A fitted model's guesses for possibly hypothetical materials.

Nb4Al3Te9W8 in I4mm, Al–Nb antisite pair, charge: 0 / ML-r2SCAN / formation energy of a pair of neighbouring anti-site defects: 1.77 eV
Pd in Fm-3m, ruthenium dissolved at low concentration / ML-r2SCAN / ΔH_sol (elemental solute reference): 0.49 eV
AlN in P6_3mc, Mg on the Al site, under the most favorable growth conditions for the defect / ML-r2SCAN with HSE06 band edges (remark: further charges may be stable) / formation energy ΔE_f with the Fermi level at the center of the bandgap: 0.47 eV
melt-quenched amorphous La0.43Sr0.33Zr0.13Hf0.11Ox / ML-r2SCAN+rVV10 (remark: a learned potential made the glass) / Young's modulus: 77 GPa
SrS in Fm-3m, La on the Sr site / ML-r2SCAN+rVV10 with HSE06 band edges (remark: further charges may be stable) / E(0/+) - E_VBM: 3.41 eV
In2AsTe2Se in Cmc2_1 / ML-r2SCAN / elastic shear modulus: 7.4 GPa
melt-quenched amorphous Se0.75Ga0.14Si0.11 / ML-HSE06 (remark: a learned potential made the glass) / predicted band gap excluding tail states: 2.10 eV
Li2ReTcO8 in Pm / ML-r2SCAN / ΔH_f: -1.86 eV atom⁻¹